Task: estimate the ML-r²SCAN+rVV10 result for tetragonal NaPN2 [No. 122].
Answer: shear modulus 90 GPa

Q: What does ML-r²SCAN+rVV10 give for rhombohedral C3H4N4 [No. 166]?
A: The bulk modulus is 17 GPa.

Task: estimate the ML-DFT-r2SCAN result for an YSb contact on AlN(000-1).
Answer: interface energy 1.7 J/m²

Task: estimate the ML model of a learned potential result for amorphous Sb18Se82.
Answer: density 4.7 g/cm³

Q: What does ML-DFT-HSE06 give for tetragonal ordered Sn0.5Ge2.5Te2.5Se2.5W [No. 109]?
A: The formation energy is -0.2 eV per atom.

Task: estimate the ML-r²SCAN+rVV10 with HSE06 band edges result for a cubic YH2(110) contact to hexagonal MoS2(0001) (remark: this method failed a lab check).
Answer: electron barrier 0.4 eV

Task: estimate the ML-DFT-r2SCAN result for monoclinic Y4GePS2 [No. 10].
Answer: shear modulus 59 GPa

Task: estimate the ML-DFT-HSE06 result for monoclinic Cu2Mo2O5 [No. 10].
Answer: estimated band gap 0.1 eV